# Machine-learning estimates (not calculations)

[ML-DFT (r2SCAN)] LaSn3 deposited on CdSe(0001): interface energy E_int = -0.74 J/m²
[ML-DFT (r2SCAN)] TaPt2 deposited on CdSe(10-10): interface energy E_int = 1.24 J/m²
[ML-DFT (r2SCAN)] Nb5Sb4 deposited on CdSe(10-10): interface energy E_int = 0.69 J/m²
[ML-DFT (r2SCAN)] Au2Ga deposited on InAlAs2(001): interface energy E_int = 0.39 J/m²
[ML-DFT (r2SCAN)] TiS deposited on 3C-SiC(110): interface energy E_int = 2.39 J/m²
[ML-DFT (r2SCAN)] RhPb deposited on GaN(000-1): interface energy E_int = 1.57 J/m²
[ML-DFT (r2SCAN)] CuS2 deposited on 6H-SiC(000-1): interface energy E_int = 0.76 J/m²
[ML-DFT (r2SCAN)] RuAl deposited on c-BN(001): interface energy E_int = 4.11 J/m²
[ML-DFT (r2SCAN)] YAu deposited on O-terminated diamond(111): interface energy E_int = -5.93 J/m²
[ML-DFT (r2SCAN)] Ni4B3 on 4H-SiC(000-1): interface energy E_int = 1.67 J/m²
[ML-DFT (r2SCAN)] Nb3Sb on GaN(0001): interface energy E_int = 0.82 J/m²
[ML-DFT (r2SCAN)] VN deposited on AlSb(001): interface energy E_int = 0.49 J/m²
[ML-DFT (r2SCAN)] CaAg on InAlAs2(001): interface energy E_int = -1.07 J/m²
[ML-DFT (r2SCAN)] Ti3Pt deposited on InP(001): interface energy E_int = -0.37 J/m²
[ML-DFT (r2SCAN)] Zr3In deposited on α-Ga2O3(11-20): interface energy E_int = -5.26 J/m²
[ML-DFT (r2SCAN)] RhBi deposited on O-terminated diamond(001): interface energy E_int = -1.34 J/m²